Neither calculated nor measured, every value below is a machine-learned model's estimate of what the named method would find. Some random noise has been added.

[ML-estimated r2SCAN] The minimum segregation energy (interface minus semiconductor interior, at the most favourable site) for Be at a site normally held by Si at an interface site in the amorphous Ta0.7Ga0.3O2.2/Si(001) stack (remark: an idealized interface; a learned potential made the glass) is -2.4 eV.
The ML-estimated HSE06 result for the stepwise interstitial binding energy of a cluster of two B substituted next to a vacancy in silicon after capturing the S interstitial (remark: all defects neutral) is 5.6 eV.
Method: ML-estimated HSE06; property: attachment energy (one extra neutral interstitial joining a neutral cluster, positive if bound); structure: the Mn_i defect bound to the dopant-decorated vacancy SnV in Ge (Fd-3m); value: 3.0 eV.
Next is a layer of Cu(001) on a substrate of Ti-ended aluminium diboride-type TiB2(0001) with an amount of O equivalent to 0.92 ML sandwiched between them (remark: not checked against measurements), where ML-estimated r2SCAN puts the interfacial work of separation (both surfaces relaxed, impurity retained by the one that binds it more strongly) at about 1.2 J/m2.
Next is the nearest-neighbour pair of P on a host lattice site and the Hf_i defect in germanium, where ML-estimated HSE06 puts the binding energy (separated minus paired, all defects neutral) at 0.77 eV.
Checked the ML-estimated HSE06 defect binding energy (pair and separate parts all uncharged, positive means bound) for the first-neighbour pair formed by Mg substituting for Ti and a vacancy on the Sr sublattice in tetragonal SrTiO3 and got -0.79 eV.
What does ML-estimated HSE06 give for the neutral-interstitial binding energy of a complex of one vacancy and two Mg on adjoining lattice sites in silicon after capturing Mn at an interstitial site? about 2.27 eV.
The pair binding energy (energy of the isolated neutral defects minus that of the neutral pair) that ML-estimated HSE06 assigns to a pair of adjacent defects in silicon comprising an interstitial O atom and substitutional Na is 1.73 eV.
The entry for a pair of adjacent defects in SiGe, ordered as zinc blende (the real alloy is random) comprising an extra Nb atom between lattice sites and substitutional F on the Ge site records the ML-estimated HSE06 binding energy (energy released when two neutral defects form a neutral pair) as 2.6 eV.
Next is a substitutional C atom at the plane of contact between CaGe (CrB type) and Si(110) (remark: an idealized interface), where ML-estimated r2SCAN puts the minimum segregation energy (interface minus semiconductor interior, at the most favourable site) at -0.8 eV.
The table lists the ML-estimated HSE06 pair dissociation energy (energy needed to split the neutral pair into isolated neutral defects) for the nearest-neighbour configuration of the Ni interstitial and Ga occupying one W site in WS2 (P63/mmc) as 1.6 eV.
Estimated pair binding energy (neutral charge states, negative if unbound) for the first-neighbour pair formed by a single Sc atom replacing Si and Ru at an interstitial site in Si (Fd-3m) (ML-estimated HSE06): about 2.6 eV.
